According to ML-DFT-r2SCAN, Ag3RuF8 (C222, orthorhombic) has a product of resistivity and electron mean free path along the least favourable axis of 492 ×10⁻¹⁶ Ω m².